Estimated by a model fitted to DFT

ML-estimated HSE06 predicts that the first-neighbour pair formed by one Li atom in place of a host Sn atom and In substituting for Sn in rutile SnO2 (remark: shallow levels aren't counted) has a transition level above valence band (-2/-3) of 1.9 eV.

ML-estimated HSE06 gives a single C atom replacing N paired with K at a site normally held by Si at nearest-neighbour distance in sinoite (Si2N2O) (remark: shallow levels aren't counted) a transition level for +1/0 relative to the VBM of 1.19 eV.

ML-predicted HSE06 predicts that an extra H atom between lattice sites paired with the K_B substitutional defect at nearest-neighbour distance in h-BN in P63/mmc (remark: shallow levels aren't counted) has a thermodynamic charge transition level (+1/0) from the valence band of 0.95 eV.

ML-HSE06 predicts that O at a site normally held by C paired with an interstitial Ni atom at nearest-neighbour distance in C in Fd-3m (remark: shallow levels aren't counted) has a thermodynamic charge transition level (0/-1) from the valence band of 3.43 eV.

ML-estimated HSE06 predicts that the Ni interstitial as a nearest neighbour of Mo substituting for In in c-In2O3 (remark: shallow levels aren't counted) has a +4/+3 level, VBM-referenced of 1.07 eV.

ML-HSE06 gives a nearest-neighbor pair of an extra, interstitial gallium atom and a Hf_Ga substitution in wurtzite GaN in P63mc (remark: shallow levels aren't counted) a transition level above valence band (+4/+2) of 1.52 eV.

ML-estimated HSE06 predicts that Sc at a site normally held by Mo with W substituting for Mo as its nearest neighbour in bulk 2H-MoS2 (remark: shallow levels aren't counted) has a transition level for -1/-2 relative to the VBM of 0.61 eV.

ML-predicted HSE06 predicts that N at an interstitial site in the first coordination shell of a single Cl interstitial in 4H-SiC (remark: shallow levels aren't counted) has a E(+1/0) − E_VBM of 0.99 eV.